# Approximate values from a learned model for known or invented materials

AlAsSb (Sb content 62.5%)/GaSb on GaAs(110) by ML-HSE06+SOC (remark: this method failed a lab check) => electron barrier from the first layer into the second 0.23 eV
a-Si0.78Sc0.22O0.96N0.62 by an ML model of a learned potential => density 2.87 g/cm³
CoCu2O2 [Pbcm], (010) surface by ML-r2SCAN => adsorption energy of Cl by r2SCAN -0.70 eV
a-Ge0.75Zr0.12Mg0.09B0.04O0.55N0.89 by ML-r2SCAN+rVV10 (remark: a learned potential made the glass) => formation energy -1.11 eV/atom